Estimates for ideal, clean interfaces

| Formula | Theory | Remark | Work of separation [J/m²] |
|---|---|---|---|
| hexagonal ZnO (0001)A covered by cubic ScRh$_{3}$ (111) | surrogate r2SCAN+rVV10 | this method failed a lab check: work of separation | 2.54 |
| cubic BaMoO$_{3}$ (100) covered by cubic V$_{3}$Sb (100) | surrogate r2SCAN+rVV10 | - | 3.18 |
| hexagonal ThNi$_{2}$ (10$\bar{1}$1) covered by tetragonal Ta$_{5}$Si$_{3}$ (110) | surrogate r2SCAN+rVV10 | - | 3.79 |
| trigonal SrSb$_{2}$O$_{6}$ (11$\bar{2}$0) covered by hexagonal Nb$_{5}$N$_{6}$ (0001) | surrogate r2SCAN+rVV10 | this method failed a lab check: work of separation | 3.12 |
| rhombohedral CuInO$_{2}$ (01$\bar{1}$2) covered by orthorhombic PtGe$_{2}$ (101) | surrogate r2SCAN+rVV10 | this method failed a lab check: work of separation | 1.29 |
| P2/c NiWO4(120) on P2/c YTaO4(001) | surrogate r2SCAN+rVV10 | - | 1.49 |
| cubic TmAu (110) covered by orthorhombic Cu$_{2}$SnTe$_{3}$ (010) | surrogate r2SCAN+rVV10 | - | 1.55 |
| tetragonal SnO$_{2}$ (100) covered by cubic Ni$_{3}$Ge (100) | surrogate r2SCAN+rVV10 | this method failed a lab check: work of separation | 2.23 |
| orthorhombic AlInN$_{2}$ (100) [wurtzite (11-20)] covered by cubic YPt$_{3}$ (110) | surrogate r2SCAN+rVV10 | this method failed a lab check: work of separation | 2.46 |
| hexagonal GaS (0001) covered by orthorhombic W$_{2}$C (010) | surrogate r2SCAN+rVV10 | this method failed a lab check: work of separation | 1.19 |
| tetragonal SrS$_{2}$ (112) covered by monoclinic SrBiO$_{3}$ (010) | surrogate r2SCAN+rVV10 | - | 1.35 |
| tetragonal Ba$_{2}$Nb$_{5}$O$_{9}$ (001) covered by hexagonal WC (11$\bar{2}$0) | surrogate r2SCAN+rVV10 | - | 2.02 |